Estimates, from a fitted model

Columns: ML-estimated static dielectric constant; ML-estimated room-temperature thermal conductivity [W/(cm K)]; ML-estimated formation enthalpy [eV/at.]; ML-estimated incompressibility [GPa]
Zr0.92Ti0.08O2: 29 0.0411 -3.73 180
orthorhombic Rb2HC3N3O3 (Cmcm): 4.8 0.0107 -0.90 15
cesium scandium molybdate: 9 0.0232 -2.49 26
NaAl(SeO4)2: 7.3 0.0308 -1.54 41
BaNa2Ta2S7: 35 0.0076 -1.43 42
Nd2LuSbO6: 19 0.0143 -3.19 120
tetragonal KTa0.31Nb0.69O3 (P4mm): 503 0.0458 -2.84 120
YCrSe3: 17 0.0158 -1.40 73
Cd(ReO4)2: 5.5 0.0234 -1.58 23
KSb3: 20 0.0122 -0.23 16
BaTi2PbO6: 330 0.0229 -2.99 100
Ba3Nb2Zn7B4O21: 12 0.0179 -2.55 90
FeI3: 6.6 0.0111 -0.30 13
Ge0.06Si0.94O2: 4.7 0.0457 -3.07 44
CaW0.92Mo0.08O4: 11 0.0314 -2.78 80
Ba5Sm2Ta2MnO15: 34 0.0195 -3.27 140